Au2GeP3 in Pc; ML-r²SCAN; sunlight absorbed by an opaque piece: 55.5 %